Machine-learning estimates, not calculations

Pm-3m YbHg(100) on Pnma GdGaO3(100); surrogate r2SCAN+rVV10 (remark: this method failed a lab check: work of separation); work of separation per unit area: 1.6 J m⁻²